Estimates, from a fitted model

For each compound: ML-estimated bulk modulus [GPa]; ML-estimated formation enthalpy [eV/at.]; ML-estimated thermal conductivity [W/m·K]; ML-estimated mean atomic volume [Å³]; ML-estimated Debye temperature [K]
SePb2O5 | 42.0, -1.1, 1.23, 16.29, 200
YPd intermetallic | 92, -0.9, 47.6, 21.6, 240
SiNiF6 | 39.9, -3.0, 4.68, 11.08, 490
barium manganese bromide BaMnBr$_{9}$ (space group P6$_{3}$/mmc) | 12.5, -1.1, 0.480, 33.8, 120
ZrNi$_{0.98}$Li$_{0.02}$ intermetallic | 131, -0.47, 18.9, 16.56, 290
VGa | 145, -0.30, 19.2, 14.27, 440
cesium europium iron phosphide CsEuFe$_{4}$P$_{4}$ (space group P4/mmm) | 58, -0.74, 3.49, 18.53, 330
CeHf4N12 | 199, -1.1, 7.6, 11.20, 470
CdAs$_{4}$Se$_{11}$ (space group P2$_{1}$/c) | 18.3, -0.15, 0.95, 27.0, 170
Ba$_{2}$Br$_{2}$Fe$_{2}$OSe$_{2}$ | 42.4, -1.8, 1.33, 24.3, 200
Ce0.9Bi0.1O1.955 | 188, -3.6, 6.3, 13.71, 420
rubidium phosphide (Rb$_{3}$P) | 14.4, -0.34, 0.76, 40.6, 140
InAu | 80, -0.25, 63, 21.0, 160
strontium magnesium fluoride Sr$_{4}$Mg$_{3}$F$_{14}$ | 70, -4.1, 3.02, 13.55, 410
scandium molybdenum platinum carbide Sc$_{2}$Mo$_{4}$Pt$_{3}$C$_{3}$ (space group C2/c) | 244, -0.51, 12.6, 13.58, 360
K3CaH5 (space group I4/mcm) | 19.1, -0.39, 3.42, 19.90, 340